Machine-learning estimates, not calculations

estimated HSE06 gives a complex of a sodium substitutional on gallium and a nitrogen substitutional on arsenic in GaAs (remark: shallow levels aren't counted) a transition level above valence band (-1/-2) of 0.33 eV.
ML-HSE06 predicts that F on O's site next to K on In's site in bixbyite In2O3 [Ia-3] (remark: shallow levels aren't counted) has a transition level above valence band (+2/+1) of 0.09 eV.